A fitted model's guesses for real and hypothetical materials (not calculations)

Calculations on the (100) surface of V2Fe21B6 (Fm-3m) with ML-r²SCAN+D4 yield a surface energy γ of 2.9 J/m^2.
With ML-r²SCAN+rVV10 with HSE06 band edges, we obtain for I4/mmm TiAl3(001) on R-3m CuAlO2(01-12) (remark: this method failed a lab check) a Schottky barrier Φ_n of 1.5 eV.
With ML-r²SCAN+rVV10, we obtain for Na(110) in contact with B-ended aluminium diboride-structured MgB2(0001) (remark: this method failed a lab check) an interfacial cleavage energy of 2.3 J/m^2.
With ML-r²SCAN+rVV10, we obtain for the SrMg2Bi2(0001)/PbSb2O6(10-11) interface, fit 2 (remark: this method failed a lab check) a work of separation (WoS) of 1.6 J/m^2.
With ML-DFT (r2SCAN), we obtain for La7Te8 (Fm-3m) a predicted band gap of 0.0 eV.
With ML-r²SCAN+rVV10, we obtain for amorphous Ti–Li–O (26.3 at.% Ti, 14.1 at.% Li and 59.6 at.% O) (remark: a learned potential made the glass) a Young modulus of 108 GPa.
Calculations on paired Mg-on-Pd and Pd-on-Mg antisites in MgPd3In2 (P-3m1) (charge: 0) with ML-DFT (r2SCAN) yield a formation energy of a close antisite pair of 0.9 eV.
Calculations on the SrZnO2(101)/Bi2Te3(0001) heterojunction with ML-r²SCAN+rVV10 with HSE06 band edges yield a valence band offset (SrZnO2 relative to Bi2Te3) of -0.2 eV.
Calculations on SrNF (C2/m) with ML-DFT (r2SCAN) yield a hole effective mass m_h* of 3.0 m₀.
Calculations on C12H20N2O (P21) with ML-r²SCAN+rVV10 yield a hole effective mass m_h* of 10 m₀.
Calculations on V_Ba migration in barium monoaluminate (Fd-3m) (ion charge: 2, path: the easiest) with ML-r²SCAN on a learned potential's paths yield an E_m of 0.8 eV.
Calculations on RbPuV2O8 (C2/m) with ML-r²SCAN+U yield a predicted band gap of 1.6 eV.
Calculations on Mg15Zn8GeTe16S8 (P1) with ML-r²SCANh yield a ΔE_f of -1.0 eV/atom.
Calculations on W2MoS6 (P-6m2) with ML-r²SCAN+rVV10 (remark: without LO-TO splitting) yield a highest phonon wavenumber at q = 0 (without LO–TO splitting) of 468 cm^-1.
Calculations on monolayer ZrSe3 supported on CoSi2(111) with ML-r²SCAN+rVV10 with HSE06 band edges (remark: this method failed a lab check) yield a Schottky barrier Φ_n of 0.3 eV.
With ML-DFT (r2SCAN), we obtain for a (112)-oriented surface of BaSrCeThO6 (P-1) a surface energy γ of 0.9 J/m^2.